Properties predicted by machine learning for real and hypothetical materials.

Q: What does ML-r2SCAN+rVV10 with HSE06 band edges give for tungsten diselenide (0001) covered by SrTl(110) (remark: this method failed a lab check)?
A: The electron barrier height is 0.35 eV.